Properties predicted by machine learning for possibly hypothetical materials (not calculations):

Calculations on P63/mmc NbSe2(0001) on Pmc21 ScAlN2(110) [wurtzite (10-10)] with ML-r2SCAN+rVV10 with HSE06 band edges (remark: this method failed a lab check) yield a ΦBn of 3.49 eV.